Surrogate-model predictions

Im-3m Nb(110) on Pm-3m CoGa(110) / surrogate r2SCAN+rVV10 / work of separation 4.2 J/m2
LiCl (100) on a CuBS2 (101) substrate / surrogate r2SCAN+rVV10 / work of separation 0.4 J/m2
CaTi2O4 (001) on an InGaO3 (10-12) substrate / surrogate r2SCAN+rVV10 (remark: this method failed a lab check: work of separation) / work of separation 2.1 J/m2
I4/mcm Mo5Si3(110) on P3221 SiO2(10-11) / surrogate r2SCAN+rVV10 (remark: this method failed a lab check: work of separation) / work of separation 2.6 J/m2
CuPd (110) on Y2SiO5 (001) / surrogate r2SCAN+rVV10 (remark: this method failed a lab check: a work of adhesion's change between two substrates) / work of separation 1.1 J/m2
Fm-3m LaTe(100) on Fd-3m LaRu2(110) / surrogate r2SCAN+rVV10 / work of separation 2 J/m2
P-3m1 Ge2Sb2Te5(0001) on Pnma Cd2GeAs4(100) / surrogate r2SCAN+rVV10 / work of separation 0.4 J/m2
Rh (111) on NbO (110) / surrogate r2SCAN+rVV10 (remark: this method has passed no lab check, and failed one on pairs that react) / work of separation 3.8 J/m2
Be (0001) on an InF3 (01-12) substrate / surrogate r2SCAN+rVV10 (remark: this method failed a lab check: work of separation) / work of separation 0.7 J/m2
AgCu2PS4 (010) on a MgTe2O5 (010) substrate / surrogate r2SCAN+rVV10 / work of separation 0.5 J/m2
Y (0001) on Ru-terminated RuSi (111) / surrogate r2SCAN+rVV10 (remark: this method has passed no lab check, and failed one on pairs that react) / work of separation 3.9 J/m2
P-6m2 MoC(10-10) on Pa-3 PdAs2(111) / surrogate r2SCAN+rVV10 / work of separation 2.5 J/m2